Properties predicted by machine learning for real and hypothetical materials.

P–Sr–O glass (25.8 at.% P, 4.9 at.% Sr and 69.3 at.% O) by ML-r2SCAN+rVV10 (remark: a learned potential made the glass) → E-modulus 47.5 GPa
P–Ti–Si–O glass (23 at.% P, 4.1 at.% Ti, 2.4 at.% Si and 70.5 at.% O) by ML-r2SCAN+rVV10 (remark: a learned potential made the glass) → E-modulus 60 GPa
amorphous W31Si22Ti47 by ML-r2SCAN+rVV10 (remark: a learned potential made the glass) → E-modulus 165 GPa
amorphous Si32Ga29Sn22W17 oxide by ML-r2SCAN+rVV10 (remark: a learned potential made the glass) → E-modulus 66 GPa
WMoFeTa glass (atomic ratio W:Mo:Fe:Ta = 46:20:17:17) by ML-r2SCAN (remark: a learned potential made the glass; the modulus is about 15% above a fully relaxed glass's) → E-modulus 186 GPa
NbTaB glass (atomic ratio Nb:Ta:B = 50:6:44) by ML-r2SCAN (remark: a learned potential made the glass; the modulus is about 15% above a fully relaxed glass's) → E-modulus 241 GPa
Ba–Mg–O glass (44.5 at.% Ba, 5.5 at.% Mg and 50 at.% O) by ML-r2SCAN+rVV10 (remark: a learned potential made the glass) → E-modulus 39.1 GPa
amorphous Hf45Al33Si22 oxide by ML-r2SCAN+rVV10 (remark: a learned potential made the glass) → E-modulus 127 GPa
amorphous Si29Ge17S30Te24 by ML-r2SCAN+rVV10 (remark: a learned potential made the glass) → E-modulus 23.3 GPa
Al–Bi–O glass (36 at.% Al, 4 at.% Bi and 60 at.% O) by ML-r2SCAN+rVV10 (remark: a learned potential made the glass) → E-modulus 144 GPa
SiN:H glass (86 at.% Si, 10 at.% N and 4 at.% H, 2.191 g/cm3) by ML-r2SCAN+rVV10 (remark: a learned potential made the glass) → E-modulus 108 GPa
Zr–Ga–Ta–O glass (22.2 at.% Zr, 6.7 at.% Ga, 4.7 at.% Ta and 66.3 at.% O) by ML-r2SCAN+rVV10 (remark: a learned potential made the glass) → E-modulus 129 GPa
amorphous Li85Zr15 oxynitride with 29% N by ML-r2SCAN+rVV10 (remark: a learned potential made the glass) → E-modulus 84 GPa
CoHfB glass (atomic ratio Co:Hf:B = 63:8:29) by ML-r2SCAN (remark: a learned potential made the glass; the modulus is about 15% above a fully relaxed glass's) → E-modulus 198 GPa
amorphous La51Cr49 oxide by ML-r2SCAN+rVV10 (remark: a learned potential made the glass) → E-modulus 60 GPa
amorphous W67Te15P18 by ML-r2SCAN (remark: a learned potential made the glass; the modulus is about 15% above a fully relaxed glass's) → E-modulus 140 GPa